# Learned estimates of DFT results for known or invented materials (not first-principles results)

crystalline AgHf deposited on a-Al₂O₃, with 4.5 interfacial O atoms per nm² by ML-r2SCAN (remark: a learned potential made the glass; this method failed a lab check) => effective work function 3.77 eV
Y₂SrF₈ in C2 by ML-r2SCAN => electronic permittivity 2.39
TlCdIrH₆ in P312, Hᵢ migration, ion charge: 2, path: the easiest by ML-r2SCAN on a learned potential's paths => migration barrier 0.46 eV
V2Ga5 on c-BN(110) by ML-r2SCAN with HSE06 band edges (remark: this method failed a lab check) => electron barrier 2.88 eV
Ba₃As₄ in Fdd2 by ML-r2SCAN+rVV10 => bulk modulus 36.4 GPa
Sc₂BaS₄ in Pnma, chlorine on the sulfur site (Cl_S), defect formation energy minimized over growth conditions by ML-r2SCAN with HSE06 band edges (remark: further charges may be stable) => formation energy with Fermi level in mid gap -0.46 eV
CuFrS in Pnma, francium vacancy migration, ion charge: 1, path: the easiest by ML-r2SCAN on a learned potential's paths => migration barrier 0.30 eV
interface of mercury sulfide with In₀.₂₅Ga₀.₇₅As₀.₅Sb₀.₅ on In₀.₆₈₇₅Ga₀.₃₁₂₅As(001) by ML-HSE06+SOC (remark: this method failed a lab check) => hole barrier from the first layer into the second -0.90 eV
CdSnSbP in Cc, Tl on Cd's site by an ML model of the study of a defect (r2SCAN+rVV10, against HSE06's band edges) (remark: further charges may be stable) => defect's formation energy in mid-gap, under the growth that favours it 0.50 eV
glassy Si₂₅.₁Zr₅.₁B₃.₇O₆₆ by ML-r2SCAN with HSE06's shift (remark: a learned potential made the glass; this method failed a lab check) => predicted Tauc gap 6.13 eV
bilayer of NbI₂ by ML-r2SCAN+rVV10 (remark: this method failed a lab check) => work of separation 0.240 J/m²
RbSiAsS₄ in P2₁/m by ML-r2SCAN+rVV10 (remark: without LO-TO splitting) => highest zone-center phonon 586 cm⁻¹